Within ML-r²SCAN, the ScAl3/Si(100) contact is found to have a γ_int of 0.94 J m-2.
The (110) surface of Ba2InSn2 (C2/m) was studied in ML-RPBE, where its ΔE_CO* (RPBE) equals -0.36 eV.